# Values estimated by a neural network for possibly hypothetical materials (not first-principles results)

AuLaRaS3 (Cmcm), at 300 K by ML-r²SCAN+rVV10 → κ_lat (c axis) 1.08 W m⁻¹ K⁻¹
Cl2CuO6 (P21), at 300 K by ML-r2SCAN meta-GGA → κ_lat (c axis) 1.26 W m⁻¹ K⁻¹
BaN2Zr (R-3m), at 300 K by ML-r2SCAN meta-GGA → κ_lat (c axis) 3.28 W m⁻¹ K⁻¹
ordered MgSe0.5S0.5 (R3m), at 300 K by ML-r²SCAN+rVV10 → κ_lat (c axis) 16.4 W m⁻¹ K⁻¹
MnNiO3 (R-3), at 300 K by ML-r2SCAN meta-GGA → κ_lat (c axis) 22.4 W m⁻¹ K⁻¹
Ca2MnHfSe5 (Cmc21), at 300 K by ML-r2SCAN meta-GGA → κ_lat (c axis) 0.63 W m⁻¹ K⁻¹
CaCoMn2O6 (I41/amd), at 300 K by ML-r²SCAN+U → κ_lat (c axis) 6.8 W m⁻¹ K⁻¹
GdI2O2Y (P63/mmc), at 300 K by ML-r2SCAN meta-GGA → κ_lat (c axis) 1.17 W m⁻¹ K⁻¹
BaCa5Te6 (C2/m), at 300 K by ML-r²SCAN+rVV10 → κ_lat (c axis) 4.8 W m⁻¹ K⁻¹
Al2SeTe2 (Cc), at 300 K by ML-r2SCAN meta-GGA → κ_lat (c axis) 4.2 W m⁻¹ K⁻¹
AlCuF4 (P21/c), at 300 K by ML-r2SCAN meta-GGA → κ_lat (c axis) 2.44 W m⁻¹ K⁻¹
AgLiSc2Se6Zn2 (C2/m), at 300 K by ML-r²SCAN+rVV10 → κ_lat (c axis) 0.85 W m⁻¹ K⁻¹
BaCa2CdO2S2 (P3m1), at 300 K by ML-r2SCAN meta-GGA → κ_lat (c axis) 2.13 W m⁻¹ K⁻¹
CoGaO6W (P42nm), at 300 K by ML-r²SCAN+U → κ_lat (c axis) 14.5 W m⁻¹ K⁻¹
CaPb2O6 (P-31m), at 300 K by ML-r²SCAN+U → κ_lat (c axis) 3.13 W m⁻¹ K⁻¹
Co2MgSb2Zr (I-42d), at 300 K by ML-r2SCAN meta-GGA → κ_lat (c axis) 9.1 W m⁻¹ K⁻¹
Cu2PbSnSe4 (I-42m), at 300 K by ML-r²SCAN+rVV10 → κ_lat (c axis) 0.62 W m⁻¹ K⁻¹
Ba3(BO3)P (P63/mmc), at 300 K by ML-r2SCAN meta-GGA → κ_lat (c axis) 1.69 W m⁻¹ K⁻¹
Ba2Si5N8 (Pmn21), at 300 K by ML-r2SCAN meta-GGA → κ_lat (c axis) 11.2 W m⁻¹ K⁻¹
Ba3AlGa2Si3H3 (Pmm2), at 300 K by ML-r2SCAN meta-GGA → κ_lat (c axis) 3.8 W m⁻¹ K⁻¹
CaNb4NiO12 (Cmmm), at 300 K by ML-r²SCAN+U → κ_lat (c axis) 4.4 W m⁻¹ K⁻¹
Bi9O36SiSr3Ta7 (P1), at 300 K by ML-r2SCAN meta-GGA → κ_lat (c axis) 1.19 W m⁻¹ K⁻¹
IN3Sr3Zr (R-3m), at 300 K by ML-r2SCAN meta-GGA → κ_lat (c axis) 2.17 W m⁻¹ K⁻¹
CsLa2LiO4 (Cmcm), at 300 K by ML-r2SCAN meta-GGA → κ_lat (c axis) 2.22 W m⁻¹ K⁻¹
NaS2Tm (R-3m), at 300 K by ML-r²SCAN+rVV10 → κ_lat (c axis) 2.18 W m⁻¹ K⁻¹
Sr3Bi2WO9 (P-3m1), at 300 K by ML-r2SCAN meta-GGA → κ_lat (c axis) 1.30 W m⁻¹ K⁻¹
Ga2InP3 (Cc), at 300 K by ML-r²SCAN+rVV10 → κ_lat (c axis) 39 W m⁻¹ K⁻¹
STe2Zn3 (I4/mmm), at 300 K by ML-r²SCAN+rVV10 → κ_lat (c axis) 2.26 W m⁻¹ K⁻¹
Ga3I2La6O32Sb10Sc3 (R-3), at 300 K by ML-r2SCAN meta-GGA → κ_lat (c axis) 1.48 W m⁻¹ K⁻¹
Cl6LaPr (P-1), at 300 K by ML-r²SCAN+rVV10 → κ_lat (c axis) 1.39 W m⁻¹ K⁻¹
AuCsO (I4/mmm), at 300 K by ML-r²SCAN+rVV10 → κ_lat (c axis) 1.30 W m⁻¹ K⁻¹
sodium antimony disulfide (C2/c), at 300 K by ML-r²SCAN+rVV10 → κ_lat (c axis) 1.91 W m⁻¹ K⁻¹